Surrogate-model predictions

[surrogate r2SCAN+rVV10] LiO(0001) covered by Ti5Al2C3(0001) (remark: this method failed a lab check: work of separation): work of interfacial separation = 10.67 J/m2
[surrogate r2SCAN+rVV10] Fd-3m NdMg2(111) on Pnma YCrO3(110) (remark: this method failed a lab check: work of separation): work of interfacial separation = 2.4 J/m2
[surrogate r2SCAN+rVV10] InF3(01-12) covered by Lu2WO6(100): work of interfacial separation = 1.8 J/m2
[surrogate r2SCAN+rVV10] SmSI(0001) covered by CdF2(111): work of interfacial separation = 0.23 J/m2